According to ML-DFT (r2SCAN), Ti with B in solid solution (650 K) has a grain boundary segregation free energy of -0.37 eV.